crystal & symmetry & case & functional & defect formation energy E$_{form}$ of a closely spaced antisite pair [eV] \\
\hline
cubic FeGaGe$_{2}$ & Fm-3m & Fe and Ga on each other's sites, charge: 0 & ML-r2SCAN & 1.1 \\